Learned estimates of DFT results for materials that may not exist (not simulated directly).

With ML-r2SCAN, we obtain for ScIr on Ga2AsP(001) an interfacial energy of 0.56 J/m^2.

With ML-r2SCAN, we obtain for a CaSi contact to 4H-SiC (0001) an interfacial energy of 1.91 J/m^2.

With ML-r2SCAN, we obtain for a MgIn contact to InAlP₂ (110) an interfacial energy of 0.25 J/m^2.

Calculations on a ScNiGa₂ contact to Ga₂AsP (110) with ML-r2SCAN yield an interfacial energy of 0.61 J/m^2.